At the ML-r2SCAN level, orthorhombic Ge4LaNi8Sr3 (space group Cmce) shows a DOS at EF of 0.583 per eV per atom. At the ML-r2SCAN level, rhombohedral ordered Ti0.75Zr0.25Co (space group R-3m) shows a DOS at EF of 0.554 per eV per atom. At the ML-r2SCAN level, monoclinic Co3GaP4 (space group Pm) shows a DOS at EF of 0.253 per eV per atom. According to ML-r2SCAN, monoclinic Rh2SnTi3 (space group C2/m) has a DOS at EF of 0.68 per eV per atom.